ML estimates for materials that may not exist (not calculations):

Q: What does ML-r2SCAN+U+rVV10 give for (YH4)2V3O8 (P4bm)?
A: The effective mass of electrons is 6.4 m₀.

Task: estimate the ML-r2SCAN+rVV10 result for LaICl2 (No. 11).
Answer: effective mass of electrons 24.6 m₀

Task: estimate the ML-DFT (r2SCAN) result for Rb2TeF8 (No. 44).
Answer: effective mass of electrons 1.34 m₀

Task: estimate the ML-DFT (r2SCAN) result for LiCd2BS4 (No. 33).
Answer: effective mass of electrons 0.29 m₀

Q: What does ML-r2SCAN+rVV10 give for boron triiodide (No. 176)?
A: The effective mass of electrons is 1.78 m₀.

Q: What does ML-HSE06 with spin-orbit coupling where it matters, over all directions give for CuAl2AsS2 (No. 74)?
A: The effective mass of electrons is 0.40 m₀.

Q: What does ML-DFT (r2SCAN) give for Ba7ClF17 (P21/c)?
A: The effective mass of electrons is 26.0 m₀.

Task: estimate the ML-DFT (r2SCAN) result for Ba6Hf2ZrF24 (Cm).
Answer: effective mass of electrons 21.2 m₀

Q: What does ML-r2SCAN+U give for Ag2MgCoF6 (No. 167)?
A: The effective mass of electrons is 0.51 m₀.

Q: What does ML-r2SCAN+rVV10 give for RbZnPuSe3 (No. 63)?
A: The effective mass of electrons is 7.7 m₀.

Task: estimate the ML-r2SCAN+rVV10 result for Tl3AgHg4Cl4F8 (No. 11).
Answer: effective mass of electrons 0.81 m₀

Q: What does ML-DFT (r2SCAN) give for lithium metavanadate (No. 161)?
A: The effective mass of electrons is 3.3 m₀.

Q: What does ML-DFT (r2SCAN) give for strontium orthoborate (No. 2)?
A: The effective mass of electrons is 0.54 m₀.

Task: estimate the ML-r2SCAN+rVV10 result for TlGa2SnCl8 (No. 2).
Answer: effective mass of electrons 1.69 m₀

Q: What does ML-DFT (r2SCAN) give for Rb3TeF8 (No. 121)?
A: The effective mass of electrons is 9.3 m₀.

Q: What does ML-DFT (r2SCAN) give for Na2HgGeO4 (I-4)?
A: The effective mass of electrons is 0.38 m₀.

Q: What does ML-DFT (r2SCAN) give for Na2CuF4 (No. 65)?
A: The effective mass of electrons is 24.6 m₀.

Q: What does ML-r2SCAN+rVV10 give for FrPbSb (No. 44)?
A: The effective mass of electrons is 0.37 m₀.

Q: What does ML-r2SCAN+rVV10 give for Ca3HoBi3 (P213)?
A: The effective mass of electrons is 1.76 m₀.

Task: estimate the ML-DFT (r2SCAN) result for Ca2ZnSn2O7 (No. 113).
Answer: effective mass of electrons 0.38 m₀

Q: What does ML-DFT (r2SCAN) give for La3ScS6 (No. 58)?
A: The effective mass of electrons is 0.58 m₀.

Task: estimate the ML-DFT (r2SCAN) result for CsCr2SbO8 (P63/mmc).
Answer: effective mass of electrons 5.4 m₀

Task: estimate the ML-r2SCAN+rVV10 result for C14H13IY2O3 (P-1).
Answer: effective mass of electrons 6.7 m₀

Task: estimate the ML-DFT (r2SCAN) result for Ca6Si2O (No. 14).
Answer: effective mass of electrons 0.40 m₀

Task: estimate the ML-r2SCAN+rVV10 result for UCdHg6Te4Cl12 (No. 13).
Answer: effective mass of electrons 18.1 m₀

Q: What does ML-DFT (r2SCAN) give for ZnAlAsSe (No. 160)?
A: The effective mass of electrons is 0.157 m₀.

Q: What does ML-DFT (r2SCAN) give for BiZr3F15 (No. 2)?
A: The effective mass of electrons is 5.2 m₀.

Task: estimate the ML-r2SCAN+rVV10 result for C11H13ClN2O (No. 2).
Answer: effective mass of electrons 5.9 m₀

Q: What does ML-DFT (r2SCAN) give for K3Ag3Al2F12 (Ia-3d)?
A: The effective mass of electrons is 0.61 m₀.

Task: estimate the ML-r2SCAN, without spin-orbit coupling, over all directions result for LiMgZnAlSe4 (No. 7).
Answer: effective mass of electrons 0.234 m₀

Task: estimate the ML-r2SCAN+rVV10 result for ZnScGaTe3S (P1).
Answer: effective mass of electrons 0.75 m₀

Task: estimate the ML-r2SCAN+U result for CsCa2Mn2F11 (No. 12).
Answer: effective mass of electrons 13.4 m₀